# Learned estimates of DFT results for possibly hypothetical materials (not simulated directly)

According to ML-HSE, NiSr2F6 in P42/mnm has an electronic permittivity of 2.06.
According to an ML model of a dielectric-dependent hybrid + spin-orbit coupling, the KSbO3/BaZrO3 heterojunction on a (001) SrTiO3 substrate (remark: this method failed a lab check) has an electron barrier from the first layer into the second of 3.95 eV.
At the ML-HSE level, NiTi3(BO3)4 in C2 shows an electronic permittivity of 4.21.
At the ML-HSE level, substitutional Ga on the Si site (GaSi) in ordered Ge0.5Si0.5O2 in I4_1/amd, tetragonal (remark: further charges may be stable) shows a transition level above valence band (+1/0) of 0.18 eV.
At the ML-r²SCAN level, a-HfSiO4 covered by crystalline Mo3YN4, with 7 O/nm² at the interface (remark: a learned potential made the glass) shows a unrelaxed work of separation of 2.52 J/m².
At the ML-RPBE level, the (010) face of Co2SbAs2P in Pca2_1, orthorhombic shows an adsorption energy of S by RPBE of 0.00 eV.
At the ML-r²SCAN+rVV10 with HSE06 band edges level, 1L SnSe contacted by ZrSiTe (remark: this method failed a lab check) shows an electron barrier of 1.42 eV.
At the ML-r²SCAN level, a-Al2O3 covered by Ta3Al (remark: a learned potential made the glass) shows a unrelaxed work of separation of 2.21 J/m².
At the ML-GGA-PBEsol level, Au6Hg5 in P6_3/mcm, hexagonal shows a shear modulus of 16.5 GPa.
At the ML-r²SCAN+rVV10 level, U3ScSb5 in P6_3/mcm, hexagonal shows a shear modulus of 42.2 GPa.
At the ML-r²SCAN level, La5C4S in Cm shows an estimated band gap of 0.00 eV.
According to ML-r²SCAN, the (001) face of CsHgAlTe3 in C2/c, monoclinic has an ionization potential of 4.58 eV.
According to ML-r²SCAN, the (10-1) face of Ba8AgP5 in P2_1/m, monoclinic has a surface energy of 0.47 J/m2.
At the ML-r²SCAN with hybrid band edges level, Si covered by a-Sr0.6Hf0.4O1.4 (remark: a learned potential made the glass; this method failed a lab check) shows an electron barrier of 1.35 eV.
According to ML-r²SCAN on a learned potential's paths, migration of the Zn interstitial in MnZn4Fe in P-1, triclinic (path: the easiest) has a migration barrier of 0.09 eV.
At the ML-r²SCAN+rVV10 level, amorphous Al0.65Si0.2Na0.15O1.45 (remark: a learned potential made the glass) shows a density of 2.76 g/cm³.